Estimates, from a fitted model

Thanks — so Ta2Bi6In2Se17 has an ML-estimated elastic modulus of 50 gigapascals, right?

pretty sure the ML-estimated Youngs modulus of MnNbN (space group P4/nmm) is 401 GPa

Mg3Zr2C3O2's room-temperature ML-estimated modulus of elasticity is 270 GPa.

As for CaNd6TiGe6O24, its ML-estimated modulus of elasticity is 145 GPa.

OK so Hf4NbC4N has an ML-estimated Young modulus of 460 GPa.